| crystal | symmetry | theory | formation energy per atom [eV/atom] |
|---|---|---|---|
| CrGeSeF2 | No. 123 | ML-r²SCAN | -1.4 |
| hafnium copper oxide (HfCu2O4) | No. 62 | ML-r2SCAN+U | -2.0 |